Estimated by a model fitted to DFT

ML-hybrid DFT (HSE06) gives Ag on Al's site next to Zr on Al's site in alpha-Al2O3 [R-3c] (remark: shallow levels aren't counted) a transition level below conduction band (0/-1) of 6.35 eV. estimated hybrid DFT (HSE06) predicts that a beryllium dopant on an indium site next to a carbon dopant on a phosphorus site in InP (remark: shallow levels aren't counted) has a transition level below conduction band (-1/-2) of 1.08 eV. ML-hybrid DFT (HSE06) predicts that a gallium dopant on a molybdenum site next to a manganese dopant on a molybdenum site in 2H-MoS2 (remark: shallow levels aren't counted) has a transition level below conduction band (0/-1) of 1.22 eV. surrogate hybrid DFT (HSE06) gives a hafnium dopant on a boron site next to a tellurium dopant on an arsenic site in zinc-blende BAs (remark: shallow levels aren't counted) a transition level below conduction band (+1/0) of 0.2 eV.